Surrogate-model predictions

Task: estimate the estimated r2SCAN result for the La_Si–V_Si complex with charge -1 in 4H-SiC.
Answer: migration energy 4.37 eV

Q: What does estimated r2SCAN give for Ca on the Rh site paired with a Rh vacancy in Rh (fcc)?
A: The diffusion barrier is 1.98 eV.

Task: estimate the surrogate r2SCAN result for Ba_Al + V_Al complex [-4] in Al2O3 (space group R-3c) (corundum).
Answer: activation energy for migration 2.75 eV

Task: estimate the ML-estimated r2SCAN result for S on interstitial sites, q = -2 in MgO (rock-salt).
Answer: migration barrier 1.66 eV

Q: What does ML-estimated HSE06 give for mobile interstitial Pd [+1] in bixbyite Y2O3?
A: The migration energy is 0.9 eV.

Q: What does surrogate r2SCAN give for Lu_i with charge +3 in BN (hexagonal)?
A: The hopping barrier for long-range diffusion is 0.76 eV.

Task: estimate the estimated r2SCAN result for the -2 state of Se interstitial in Y3Al5O12 (garnet).
Answer: rate-limiting migration barrier 1.16 eV

Q: What does surrogate r2SCAN give for Se migration by the interstitial mechanism in AlAs (space group F-43m) (zinc-blende, charge -2)?
A: The activation energy for migration is 1.28 eV.

Task: estimate the ML-r2SCAN result for S_O with a neighbouring V_O in the +2 charge state in Sc2O3 (space group Ia-3) (bixbyite).
Answer: diffusion barrier 1.98 eV

Task: estimate the ML-predicted HSE06 result for Mn on In moving with a neighbouring V_In, q = -2 in In2O3 (bixbyite).
Answer: migration barrier 2.26 eV

Q: What does ML-predicted r2SCAN give for Nb atom at an interstitial site [+2] in BeO (space group P63mc) (wurtzite)?
A: The diffusion barrier is 2.1 eV.

Task: estimate the ML-r2SCAN result for N hopping via vacancies in HfO2 (space group Pca21) (polar orthorhombic, on O's site, paired with a vacancy of O, charge -1).
Answer: kinetic barrier to long-range diffusion 2.88 eV

Task: estimate the ML-r2SCAN result for mobile interstitial W carrying total charge +2 in Ge (space group Fd-3m) (diamond-cubic).
Answer: migration barrier 1.12 eV

Task: estimate the surrogate r2SCAN result for vacancy-assisted Re on Ti sites (with V_Ti) carrying total charge -1 in TiO2 (space group I41/amd) (anatase).
Answer: migration barrier 2.79 eV

Q: What does ML-HSE06 give for Ta on interstitial sites carrying total charge +2 in SnO2 (space group P42/mnm) (rutile)?
A: The migration barrier is 1.68 eV.

Q: What does ML-r2SCAN give for Ti interstitial carrying total charge +1 in cuprite Cu2O?
A: The diffusion barrier is 0.68 eV.